# Machine-learning estimates for known or invented materials (not simulated directly)

CaCuLaSTe2 (Cmcm, No. 63) was studied in ML-r2SCAN+rVV10, where its electron effective mass m* equals 0.54 m0.
Ru(0001) on KBr(110) (rock salt structure) was studied in ML-r2SCAN+rVV10 with HSE06 band edges, where its Schottky barrier height for electrons equals 2.08 eV.
Within ML-DFT-r2SCAN, the As–Al exchange defect in Al4AsP3 (P-43m, No. 215) (charge: 0) is found to have a site-exchange energy for two neighboring atoms of 3.21 eV.
Within ML-r2SCAN+rVV10, the (100) surface of Be3Mg2Se5 (I-4m2, No. 119) (from the bulk band edges) is found to have an IP of 6.02 eV.
AgGa10La2 (I4/mmm, No. 139) was studied in ML-DFT-r2SCAN, where its plasma frequency ω_p equals 3.92 eV.
Within ML-DFT-r2SCAN, Ir3La3O11 (Pn-3, No. 201) (remark: without LO-TO splitting) is found to have a highest Γ-point phonon frequency of 667 cm-1.
IrPdSr6 (C2/m, No. 12) was studied in ML-DFT-r2SCAN, where its plasma frequency ω_p equals 2.41 eV.
The (001) surface of Li3Ag9Te2 (P21/m) was studied in ML-DFT-r2SCAN, where its surface energy σ equals 0.46 J/m².
SrY2MoS5 (P21/m) was studied in ML-r2SCAN+rVV10, where its bulk modulus equals 70 GPa.
Within ML-DFT-r2SCAN, the (01-18) surface of CNb (R-3m, No. 166) is found to have a vacuum work function of 3.63 eV.
Within ML-DFT-r2SCAN, Hf3IrPd2 (Cmmm, No. 65) is found to have a plasma frequency ω_p of 4.78 eV.
Bi and Ba on each other's sites in Ba2BiO2(AsO4) (Cmc21) (charge: 0) was studied in ML-DFT-r2SCAN, where its site-exchange energy for two neighboring atoms equals 0.99 eV.
Within ML-r2SCAN on a learned potential's paths, migration of the O vacancy in HfO8Ti7 (Fm-3m, No. 225) (path: the easiest) is found to have a diffusion barrier of 2.33 eV.
Cr3Pd13 (Amm2, No. 38) was studied in ML-r2SCAN+rVV10, where its enthalpy of formation equals -0.10 eV per atom.
Within ML-DFT-r2SCAN, crystalline Ba3Hf on amorphous HfO2 with 7 O/nm² between them (remark: a learned potential made the glass) is found to have a work of separation W_sep without relaxation of 2.89 J/m².
Within ML-DFT-r2SCAN, C3Mo4Nb3Si (P-6, No. 174) is found to have a direction-averaged coefficient of linear thermal expansion (CLTE) at 300 K of 5.8 ppm/°C.